Please note that all values here are machine-learned estimates of the indicated method's results, not actual calculations or measurements. Some random noise has been added.

The short answer is that the ML-r2SCAN relaxed work of adhesion for the TiAl(101)/IrO2(100) (rutile structure) interface after the addition of 12.7 atoms/nm² of H (remark: not checked against measurements) is 3.69 J/m2.
[ML-HSE06] The neutral complex binding energy for the Cl_O substitutional defect as a nearest neighbour of Ti on the Cu sublattice in Cu2O is 0.47 eV.
Method: ML-r2SCAN; property: relaxed work of separation; structure: a film of Sr(001) on LaScO3(100) (orthorhombic perovskite structure) with Cl at a coverage of 0.88 ML at the interface (remark: not checked against measurements); value: 1.05 J/m².
The entry for a vacancy with one Se and two Sn on neighbouring lattice sites in Si (Fd-3m) (remark: all defects neutral) records the ML-HSE06 cumulative binding energy as 4.6 eV.
When the defect formed when an empty O lattice site captures an extra Ni atom between lattice sites in cuprite Cu2O is treated with ML-HSE06, the association energy (energy released on pairing, with all species neutral) is 1.41 eV.
For the defect binding energy (pair and separate parts all uncharged, positive means bound) for Mn at a site normally held by Zr and the C_O substitutional defect in adjacent positions in the monoclinic ZrO2 lattice, the ML-HSE06 value is about 2.5 eV.
Turning to one S atom in place of a host O atom next to the As_Hf substitutional defect in monoclinic HfO2, the ML-HSE06 neutral binding energy (referenced to the two isolated neutral defects, positive if pairing is favoured) amounts to about 0.4 eV.
